Predictions of a model fitted to DFT for possibly hypothetical materials.

| Compound | Method | Remark | Result |
|---|---|---|---|
| FeTi on amorphous ZrO2 with 4.5 O/nm² between them | ML-DFT-r2SCAN | a learned potential made the glass; this method failed a lab check | effective work function 3.7 eV |
| amorphous Mo57Si29Sc14 oxynitride with 30% N | ML-DFT-r2SCAN | a learned potential made the glass | predicted gap with tail states 2.2 eV |
| 2L-BiSe$_{2}$O$_{5}$(OH) | ML-r2SCAN+rVV10 | this method failed a lab check | work of separation 0.30 J/m² |
| In$_{0.125}$Ga$_{0.875}$P/Al$_{0.0625}$Ga$_{0.9375}$As$_{0.75}$P$_{0.25}$ heterojunction on Al$_{0.625}$Ga$_{0.375}$P(110) | ML-HSE06 with spin–orbit coupling | this method failed a lab check | electron barrier from the first layer into the second -0.1 eV |